ML-r2SCAN+rVV10 gives Sn(100) on Sn-ended Zr2SnC(0001) (211 MAX structure) (remark: this method failed a lab check) a work of separation of 1.42 J/m².

ML-r2SCAN+rVV10 gives B-terminated aluminium diboride-structured TiB$_2$(0001) with a Be(0001) overlayer (remark: this method failed a lab check) a work of separation of 3.86 J/m².

ML-r2SCAN+rVV10 gives TaN(11$\bar{2}$0) (ε-TaN type) with a Ce(001) overlayer (remark: this method failed a lab check) a work of separation of 2.99 J/m².

ML-r2SCAN+rVV10 gives cuprite-structured Cu$_2$O(111) with a Rh(111) overlayer (remark: this method failed a lab check) a work of separation of 2.43 J/m².